ML estimates for possibly hypothetical materials (not simulated directly)

Calculations on the interface between TiB and AlN (0001) with ML-DFT-r2SCAN yield an interface energy E_int of 2.18 J/m².
Calculations on VNi2Ga on AlGaN2(10-10) with ML-DFT-r2SCAN yield an interface energy E_int of 1.66 J/m².
With ML-DFT-r2SCAN, we obtain for the interface between K and α-Ga2O3 (0001) an interface energy E_int of -1.03 J/m².
Calculations on the interface between Mg2Y and AlN (000-1) with ML-DFT-r2SCAN yield an interface energy E_int of 1.17 J/m².
With ML-DFT-r2SCAN, we obtain for the interface between Mo3Ge and GaN (10-10) an interface energy E_int of 1.96 J/m².
Calculations on the interface between Pd5B2 and InGaP2 (001) with ML-DFT-r2SCAN yield an interface energy E_int of 0.42 J/m².
Calculations on CrPt3 on AlP(110) with ML-DFT-r2SCAN yield an interface energy E_int of 0.06 J/m².
With ML-DFT-r2SCAN, we obtain for the interface between Yb and α-Ga2O3 (0001) an interface energy E_int of -6.57 J/m².
Calculations on the interface between TiC and CdS (000-1) with ML-DFT-r2SCAN yield an interface energy E_int of -0.48 J/m².
With ML-DFT-r2SCAN, we obtain for the interface between Lu3Si5 and GaAs (001) an interface energy E_int of 0.10 J/m².
Calculations on the interface between IrGe and O-terminated diamond (001) with ML-DFT-r2SCAN yield an interface energy E_int of -0.84 J/m².
With ML-DFT-r2SCAN, we obtain for the interface between Ni3Sn4 and ZnS (001) an interface energy E_int of 0.97 J/m².
With ML-DFT-r2SCAN, we obtain for ZrNi on InAlP2(001) an interface energy E_int of -0.57 J/m².
With ML-DFT-r2SCAN, we obtain for the interface between Zr5Si3 and SiGe (001) an interface energy E_int of 0.78 J/m².
With ML-DFT-r2SCAN, we obtain for the interface between Y3Au2 and ZnSe (110) an interface energy E_int of -1.69 J/m².
With ML-DFT-r2SCAN, we obtain for Zr on β-Ga2O3(001) an interface energy E_int of -5.11 J/m².
With ML-DFT-r2SCAN, we obtain for the interface between IrO2 and AlN (10-10) an interface energy E_int of -1.46 J/m².
With ML-DFT-r2SCAN, we obtain for the interface between Re3B and Ge (110) an interface energy E_int of 1.69 J/m².
With ML-DFT-r2SCAN, we obtain for the interface between Au2Ga and Si (111) an interface energy E_int of 0.34 J/m².
With ML-DFT-r2SCAN, we obtain for ScIn3 on SiGe(110) an interface energy E_int of 0.59 J/m².
Calculations on the interface between Hf5Sn3 and AlGaAs2 (110) with ML-DFT-r2SCAN yield an interface energy E_int of 0.26 J/m².
With ML-DFT-r2SCAN, we obtain for the interface between TiPdGe and c-BN (110) an interface energy E_int of 3.22 J/m².
With ML-DFT-r2SCAN, we obtain for the interface between Mg2Cu and AlGaN2 (000-1) an interface energy E_int of 0.79 J/m².
Calculations on the interface between Sc3Si5 and O-terminated diamond (110) with ML-DFT-r2SCAN yield an interface energy E_int of -3.56 J/m².
Calculations on the interface between Ba and AlP (001) with ML-DFT-r2SCAN yield an interface energy E_int of -1.09 J/m².
Calculations on the interface between LaZn5 and AlP (110) with ML-DFT-r2SCAN yield an interface energy E_int of 0.55 J/m².
With ML-DFT-r2SCAN, we obtain for Ni3Sb on Ge(110) an interface energy E_int of 0.40 J/m².
With ML-DFT-r2SCAN, we obtain for the interface between HfRh3 and In2AsP (001) an interface energy E_int of 0.15 J/m².
Calculations on ZrIr3 on 6H-SiC(000-1) with ML-DFT-r2SCAN yield an interface energy E_int of 1.25 J/m².
Calculations on LaPt5 on Ge(111) with ML-DFT-r2SCAN yield an interface energy E_int of -0.07 J/m².
With ML-DFT-r2SCAN, we obtain for the interface between La2Sn5 and Ge (001) an interface energy E_int of 0.22 J/m².
Calculations on the interface between HfC and AlP (001) with ML-DFT-r2SCAN yield an interface energy E_int of 1.06 J/m².